The ML-estimated room-temperature thermal conductivity of Cr2.32Co0.68O4 is 0.068 W/(cm K) (room temperature).